Mo₃V₆Al₄Ti₅ (Pm), (103̄) surface plane
functional: ML-r²SCAN
workfunction: 4.28 eV

GaCd₂RbO₄ (I4̄2m)
functional: ML-HSE06+D3
predicted bandgap: 2.49 eV